{"formula": "Cs3Ca2AsO6", "sg": "Fddd", "case": "(012) surface", "xc": "ML-DFT (r2SCAN)", "valence band maximum below the vacuum level [eV]": 2.9}
{"formula": "amorphous Sn34Ni26Ge22Zn18 oxide", "xc": "ML-DFT (r2SCAN)", "remark": "a learned potential made the glass", "static dielectric constant ε0": 13}
{"formula": "Ag1 K1 O4 S1", "sg": "P63", "xc": "ML-DFT (r2SCAN)", "remark": "without LO-TO splitting", "highest-frequency Γ mode without LO–TO splitting [cm^-1]": 1155}
{"formula": "amorphous Ta0.39Si0.37Y0.16La0.08O1.24N0.557", "xc": "ML-DFT (r2SCAN)", "remark": "a learned potential made the glass", "energy of formation [eV/atom]": -2.5}
{"formula": "amorphous Si0.62Ta0.33Ti0.05O1.797N0.245", "xc": "ML-DFT (r2SCAN)", "remark": "a learned potential made the glass", "energy of formation [eV/atom]": -2.7}
{"formula": "amorphous Sb24Se44Si32", "xc": "ML-r2SCAN with HSE06's shift", "remark": "a learned potential made the glass; this method failed a lab check", "predicted optical band gap (Tauc) [eV]": 1.3}
{"formula": "amorphous Sn81Bi19 oxide", "xc": "ML-r2SCAN+rVV10", "remark": "a learned potential made the glass", "formation energy E_f [eV/atom]": -1.7}
{"formula": "Ga7 In1 La5 Ti28 W7", "sg": "C2/m", "xc": "ML-DFT (r2SCAN)", "E_form [eV/atom]": -0.2}
{"formula": "Al6 Ge2 Mg3 Ni3 Zr4", "sg": "Cmcm", "xc": "ML-r2SCAN, quasi-harmonic to first order", "mean linear thermal expansion coefficient at 300 K from r2SCAN [ppm/K]": 11}
{"formula": "Y2Rh2Zn", "sg": "Immm", "case": "(112) surface", "xc": "ML-DFT (r2SCAN)", "work function [eV]": 3.5}
{"formula": "Fe1 Ga1 Sn2", "sg": "Fm-3m", "case": "(110) slab", "xc": "ML-DFT (r2SCAN)", "DFT-r2SCAN adsorption energy of atomic oxygen [eV]": 0.0}
{"formula": "F8 Ge1 Ni2", "sg": "C2/m", "xc": "ML-r2SCAN+U and HSE06", "static relative permittivity": 5.3}
{"formula": "B1 Ga6 Mo2 Ti2", "sg": "I4/m", "xc": "ML-DFT (r2SCAN)", "orientation-averaged linear expansion coefficient α(300 K) [ppm/K]": 10}
{"formula": "Cu3 Li1 Mn1", "sg": "Cmcm", "case": "(001) slab", "xc": "ML-RPBE", "energy of adsorption of CO (GGA-RPBE) [eV]": -0.8}
{"formula": "Hf3Ta3Ti3Zn4Ag2Sn3", "sg": "I4mm", "case": "(109) surface", "xc": "ML-DFT (r2SCAN)", "specific surface energy [J m⁻²]": 1.7}
{"formula": "InP3 on Ge(110)", "xc": "ML-DFT (r2SCAN)", "interfacial energy [J m⁻²]": 0.7}
{"formula": "junction between Pb0.5Ba0.5ZrO3 and LaSc0.25Al0.75O3, coherently strained to (001)-oriented KTaO3", "xc": "an ML model of a dielectric-dependent hybrid + SOC", "remark": "this method failed a lab check", "conduction band discontinuity ΔEc (positive if higher in the second layer) [eV]": 1.4}
{"formula": "amorphous 78.3SnO2-8.7Ga2O3-13WO3 (mol%)", "xc": "ML-DFT (r2SCAN)", "remark": "a learned potential made the glass", "static dielectric constant ε0": 14}
{"formula": "Rh2Sb/Si(001) stack", "xc": "ML-DFT (r2SCAN)", "interfacial energy [J m⁻²]": -0.8}
{"formula": "Ba1 Cd3 Ga1 Gd1 O7", "sg": "P63mc", "case": "(10-10) slab, from the bulk band edges", "xc": "ML-DFT (r2SCAN)", "valence band maximum below the vacuum level [eV]": 5.3}
{"formula": "LiF(100) [Fm-3m]/Mg2Si(111) [Fm-3m] stack", "xc": "ML-r2SCAN+rVV10 with HSE06 band edges", "valence band discontinuity ΔEv (positive if higher in the film) [eV]": -7.1}
{"formula": "Cr3In2Ge", "sg": "P4132", "case": "neutral Cr vacancy, Cr-rich", "xc": "ML-DFT (r2SCAN)", "formation energy [eV]": 0.2}
{"formula": "Cd2 Li1 Sc1 Te4", "sg": "R3m", "xc": "ML-HSE06 with spin-orbit coupling where it matters, over all directions", "electron band mass [m₀]": 0.9}
{"formula": "VGe2/AlGaN2(0001) stack", "xc": "ML-r2SCAN with HSE06 band edges", "remark": "this method failed a lab check", "n-type SBH [eV]": 1.9}